Estimated by a model fitted to DFT

formula & theory & remark & work of separation [J/m²] \\
\hline
tetragonal AgAlSe$_2$(101) grown on 3R-CuCrO$_2$(1-102) & surrogate r2SCAN+rVV10 & - & 1.3 \\
Pm-3m NbIr3(111) on P4/mmm CuAu(001) & surrogate r2SCAN+rVV10 & - & 3.99 \\
tetragonal Cu$_2$HgGeS$_4$(110) grown on orthorhombic CdP$_2$(110) & surrogate r2SCAN+rVV10 & - & 0.63 \\
cubic ScAs(100) grown on tetragonal Sr$_2$ZnN$_2$(110) & surrogate r2SCAN+rVV10 & this method failed a lab check: work of separation & 1.05 \\
tetragonal FePt(001) grown on cubic RhSi(111) & surrogate r2SCAN+rVV10 & - & 3.88 \\
Fm-3m PbF2(110) on P63/mmc AgCoO2(10-10) & surrogate r2SCAN+rVV10 & - & 0.5 \\
tetragonal Li$_2$CN$_2$(101) grown on orthorhombic TlAgTe(001) & surrogate r2SCAN+rVV10 & - & 0.33 \\
CsCl-type ErMg(100) grown on hexagonal Dy(10-10) & surrogate r2SCAN+rVV10 & - & 2.17 \\
orthorhombic Nb$_2$C(201) grown on hexagonal MgB$_2$(10-11) & surrogate r2SCAN+rVV10 & - & 3.41 \\
ZrO$_2$(100) (polar orthorhombic hafnia structure) covered by Zn(0001) & surrogate r2SCAN+rVV10 & this method failed a lab check: a work of adhesion's change between two substrates & 0.57 \\
tetragonal V$_3$B$_2$(100) grown on cubic Cu$_3$Au(110) & surrogate r2SCAN+rVV10 & - & 4.15 \\
cubic FeNi$_3$(110) grown on trigonal SiTe$_2$(0001) & surrogate r2SCAN+rVV10 & - & 2.4 \\
orthorhombic NiSi(111) grown on γ-KNO$_3$(11-20) & surrogate r2SCAN+rVV10 & this method failed a lab check: work of separation & 0.83 \\
L12 ScRh$_3$(100) grown on cubic Mo$_3$Ge(100) & surrogate r2SCAN+rVV10 & - & 5.31 \\
delafossite PtCoO$_2$(01-12) grown on tetragonal CuInS$_2$(101) & surrogate r2SCAN+rVV10 & this method failed a lab check: work of separation & 1.17 \\
P21/m TiS3(001) on I41/amd ZrSiO4(110) & surrogate r2SCAN+rVV10 & - & 0.22 \\
cubic MgAg(100) grown on cubic TaN(100) & surrogate r2SCAN+rVV10 & - & 1.32 \\
cubic RuAl(110) grown on tetragonal WSi$_2$(101) & surrogate r2SCAN+rVV10 & - & 4.15 \\
P63/mmc MnBi(10-10) on R-3m KLaTe2(01-12) & surrogate r2SCAN+rVV10 & this method failed a lab check: work of separation & 0.5 \\
L12-ordered CuAu$_3$(100) grown on pyrochlore Gd$_2$Ti$_2$O$_7$(110) & surrogate r2SCAN+rVV10 & this method failed a lab check: work of separation & 0.87 \\
hexagonal Ru$_7$B$_3$(0001) grown on body-centered cubic K(111) & surrogate r2SCAN+rVV10 & - & 1.58 \\
face-centered cubic Pd(110) grown on cubic Mg$_2$Si(110) & surrogate r2SCAN+rVV10 & this method failed a lab check: work of separation & 3.68 \\
bct In(001) grown on monoclinic LuTaO$_4$(11-1) & surrogate r2SCAN+rVV10 & this method failed a lab check: work of separation & 0.38 \\
Nb$_2$C(01−11) (anti-CdI2 structure) covered by Pd(001) & surrogate r2SCAN+rVV10 & this method has passed no lab check, and failed one on pairs that react & 4.17 \\
cubic RhSi(110) grown on palmierite-type Ba$_3$V$_2$O$_8$(01-12) & surrogate r2SCAN+rVV10 & this method failed a lab check: work of separation & 1.03 \\
Cmcm ScGe2(021) on Pmmn CuTe(001) & surrogate r2SCAN+rVV10 & - & 0.4 \\
Ir(111) on Co-ended CoSi(111) (FeSi structure) & surrogate r2SCAN+rVV10 & this method has passed no lab check, and failed one on pairs that react & 4.02 \\
hexagonal Co(10-10) grown on tetragonal BaNb$_4$O$_6$(001) & surrogate r2SCAN+rVV10 & - & 2.12 \\
hexagonal HfB$_2$(10-11) grown on D0a Cu$_3$Al(100) & surrogate r2SCAN+rVV10 & - & 3.25 \\
R-3m NaLuS2(0001) on C2/c Nb2O5(001) & surrogate r2SCAN+rVV10 & - & 0.37 \\
Fd-3m LaNi2(111) on I4/mcm Hf2Ge(112) & surrogate r2SCAN+rVV10 & - & 2.97 \\
orthorhombic Mo$_2$C(101) grown on face-centered cubic Th(111) & surrogate r2SCAN+rVV10 & - & 3.89 \\